Rh(111) on Sn-ended CaSnO3(010) (orthorhombic perovskite structure) by ML-r2SCAN+rVV10 with HSE06 band edges -> ΦBn 1.71 eV
interface between Os(0001) and NaF(001) (rock salt type) by ML-r2SCAN+rVV10 with HSE06 band edges -> ΦBn 4.84 eV
interface between TiN(001) and Al2O3(100) (β-gallia structure) by ML-r2SCAN+rVV10 with HSE06 band edges -> ΦBn 1.46 eV
interface between Cr(110) and Ta3N5(011) (pseudobrookite type) by ML-r2SCAN+rVV10 with HSE06 band edges -> ΦBn 0.12 eV
interface between Pd(111) and GeO2(100) (rutile structure) by ML-r2SCAN+rVV10 with HSE06 band edges -> ΦBn 0.00 eV
K(110) on InTaO4(−111) (wolframite structure) by ML-r2SCAN+rVV10 with HSE06 band edges -> ΦBn 1.15 eV
TiN(001) on KTaO3(110) (cubic perovskite structure) by ML-r2SCAN+rVV10 with HSE06 band edges -> ΦBn -0.65 eV
interface between Ce(001) and BaWO4(001) (scheelite type) by ML-r2SCAN+rVV10 with HSE06 band edges -> ΦBn 1.09 eV
interface between Ag(111) and LaPO4(010) (monazite type) by ML-r2SCAN+rVV10 with HSE06 band edges -> ΦBn 3.60 eV
interface between CuAu(101) and MgAl2O4(001) (spinel type) by ML-r2SCAN+rVV10 with HSE06 band edges -> ΦBn 3.62 eV
interface between Cu3Au(111) and In2O3(110) (bixbyite structure) by ML-r2SCAN+rVV10 with HSE06 band edges -> ΦBn 0.09 eV
Ir(111) on Sr-ended SrSnO3(010) (orthorhombic perovskite structure) by ML-r2SCAN+rVV10 with HSE06 band edges -> ΦBn 0.92 eV
interface between Pd(111) and TiO2(110) (rutile structure) by ML-r2SCAN+rVV10 with HSE06 band edges -> ΦBn 0.70 eV
interface between Sb(0001) and Ca-ended CaSnO3(010) (orthorhombic perovskite type) by ML-r2SCAN+rVV10 with HSE06 band edges -> ΦBn 1.58 eV
interface between Ir(001) and SiC(11−20) (4H structure) by ML-r2SCAN+rVV10 with HSE06 band edges -> ΦBn 1.78 eV
interface between CoAl(110) and BaF2(110) (fluorite type) by ML-r2SCAN+rVV10 with HSE06 band edges -> ΦBn 3.26 eV